Estimated by a model fitted to DFT

Task: estimate the estimated r²SCAN+rVV10 result for Pnma IrSi(011) on R-3m GaGeTe(0001) (remark: this method failed a lab check: work of separation).
Answer: separation work 0.52 J/m²

Q: What does estimated r²SCAN+rVV10 give for Pm-3n Nb<sub>3</sub>Te(111) deposited on P-3m1 Ni<sub>2</sub>In<sub>3</sub>(0001)?
A: The separation work is 3.35 J/m².

Task: estimate the estimated r²SCAN+rVV10 result for Pm-3m TbHg(110) deposited on Pnma Ca<sub>2</sub>Si(011) (remark: this method failed a lab check: work of separation).
Answer: separation work 1.5 J/m²

Task: estimate the estimated r²SCAN+rVV10 result for Pm-3m HoRh(111) deposited on R-3m GeSb<sub>2</sub>Te<sub>4</sub>(0001) (remark: this method failed a lab check: work of separation).
Answer: separation work 1.99 J/m²

Task: estimate the estimated r²SCAN+rVV10 result for Fd-3m ZnCr<sub>2</sub>O<sub>4</sub>(100) deposited on P4/nmm BaHCl(101).
Answer: separation work 1.38 J/m²

Q: What does estimated r²SCAN+rVV10 give for Pnnm CuSe2(101) on P-4m2 HgCdTe2(112) [zincblende (110)] (remark: this method failed a lab check: work of separation)?
A: The separation work is 0.3 J/m².

Q: What does estimated r²SCAN+rVV10 give for I4/mmm WSi<sub>2</sub>(001) deposited on Pmc2<sub>1</sub> ScAlN<sub>2</sub>(010) [wurtzite (10-10)] (remark: this method failed a lab check: work of separation)?
A: The separation work is 2.62 J/m².

Q: What does estimated r²SCAN+rVV10 give for Pm-3m ScPd<sub>3</sub>(110) deposited on Fd-3m ZrMo<sub>2</sub>(100)?
A: The separation work is 4.39 J/m².

Q: What does estimated r²SCAN+rVV10 give for F-43m HfPdSn(100) deposited on Fm-3m CaTe(100)?
A: The separation work is 1.59 J/m².

Q: What does estimated r²SCAN+rVV10 give for Fm-3m Ag(100) on I4/mmm WSi2(001)?
A: The separation work is 2.23 J/m².

Task: estimate the estimated r²SCAN+rVV10 result for F-43m AlSb(111)B deposited on R-3m Ca<sub>2</sub>AsI(0001).
Answer: separation work 0.24 J/m²

Task: estimate the estimated r²SCAN+rVV10 result for Cmcm Ta<sub>3</sub>N<sub>5</sub>(110) deposited on P-31m CaSb<sub>2</sub>O<sub>6</sub>(10-12).
Answer: separation work 1.43 J/m²

Q: What does estimated r²SCAN+rVV10 give for P4/mmm CuAu(110) deposited on C2/m CuAl(10-1)?
A: The separation work is 2.9 J/m².

Q: What does estimated r²SCAN+rVV10 give for Fdd2 PdF<sub>4</sub>(010) deposited on Fd-3m Ge(100)?
A: The separation work is 3.89 J/m².

Task: estimate the estimated r²SCAN+rVV10 result for Fm-3m Al(100) deposited on Pnma TiB(101).
Answer: separation work 3.5 J/m²

Task: estimate the estimated r²SCAN+rVV10 result for Pm-3m FeNi<sub>3</sub>(100) deposited on Fm-3m HfC(100).
Answer: separation work 3.04 J/m²

Task: estimate the estimated r²SCAN+rVV10 result for P4/mmm TiAlN<sub>2</sub>(001) [rock salt (100)] deposited on Fm-3m ZrN(100).
Answer: separation work 1.58 J/m²

Task: estimate the estimated r²SCAN+rVV10 result for P-6m2 MoC(11-20) deposited on Fm-3m Cu(100).
Answer: separation work 3.4 J/m²

Q: What does estimated r²SCAN+rVV10 give for Fm-3m Pd(110) deposited on R-3m NaTmS<sub>2</sub>(10-14) (remark: this method failed a lab check: work of separation)?
A: The separation work is 1.91 J/m².

Q: What does estimated r²SCAN+rVV10 give for Pnnm Pd<sub>2</sub>B(010) deposited on I4<sub>1</sub>md NbP(103)?
A: The separation work is 2.32 J/m².

Task: estimate the estimated r²SCAN+rVV10 result for Fm-3m TaN(100) deposited on Pa-3 FeS<sub>2</sub>(100) (remark: this method failed a lab check: work of separation).
Answer: separation work 1.51 J/m²

Q: What does estimated r²SCAN+rVV10 give for P6<sub>3</sub>mc InN(10-10) deposited on P2<sub>1</sub>/c Ca<sub>3</sub>WO<sub>6</sub>(001)?
A: The separation work is 1.42 J/m².

Q: What does estimated r²SCAN+rVV10 give for P4/mmm MnAl(001) deposited on Pm-3m CoAl(110)?
A: The separation work is 4.29 J/m².

Task: estimate the estimated r²SCAN+rVV10 result for Fd-3m HfW2(111) on Im-3m Nb(111).
Answer: separation work 5.55 J/m²

Q: What does estimated r²SCAN+rVV10 give for Fd-3m C(100) on Fm-3m MnS(100)?
A: The separation work is 2.23 J/m².

Task: estimate the estimated r²SCAN+rVV10 result for R-3c TeO<sub>3</sub>(01-12) deposited on P4/nmm LiOH(001).
Answer: separation work 0.52 J/m²

Q: What does estimated r²SCAN+rVV10 give for C2/c CaGa4O7(100) on Fm-3m CrN(100)?
A: The separation work is 2.55 J/m².

Q: What does estimated r²SCAN+rVV10 give for Pm-3m VIr<sub>3</sub>(100) deposited on P-6m2 WC(11-20)?
A: The separation work is 5.59 J/m².

Task: estimate the estimated r²SCAN+rVV10 result for Pm-3m NbRh<sub>3</sub>(111) deposited on P6<sub>3</sub>/mmc InSe(0001) (remark: this method failed a lab check: work of separation).
Answer: separation work 1.26 J/m²

Task: estimate the estimated r²SCAN+rVV10 result for Fm-3m Al(111) deposited on P4/nmm TaMoN(001).
Answer: separation work 1.5 J/m²

Q: What does estimated r²SCAN+rVV10 give for the γ-LiAlO2-type LiAlO<sub>2</sub>(100)–V(110) interface (remark: this method failed a lab check: a work of adhesion's change between two substrates)?
A: The ideal work of separation (W<sub>sep</sub>) is 0.87 J/m².

Task: estimate the estimated r²SCAN+rVV10 result for Pa-3 PdAs2(110) on Fm-3m HfO2(110) (remark: this method failed a lab check: work of separation).
Answer: separation work 0.88 J/m²